Estimated by a model fitted to DFT

Y(0001)/WSi2(110) interface by surrogate r2SCAN+rVV10 (remark: this method has passed no lab check, and failed one on pairs that react) => ideal work of separation (W_sep) 3.27 J m⁻²